Learned estimates of DFT results for real and hypothetical materials (not simulated directly).

With ML-r2SCANh, we obtain for AgBiMo2O8 (space group C2/m) a static dielectric constant κ of 30.5. Calculations on In₂Pt₃Ba (space group Im-3m) with ML-r²SCAN yield a bulk modulus B0 of 104 GPa. Calculations on β-AlGaO3/β-Al1.5In0.25Ga0.25S3 on β-Al0.5Ga1.5O3(−201) with an ML model of a dielectric-dependent hybrid + SOC (remark: this method failed a lab check) yield a conduction band offset ΔEc (positive if lower in β-AlGaO₃) of -0.49 eV. With ML-r²SCAN, we obtain for amorphous Si₂₉.₅Y₈.₈O₄₀.₇N₂₁ (remark: a learned potential made the glass) a predicted band gap including tail states of 3.61 eV.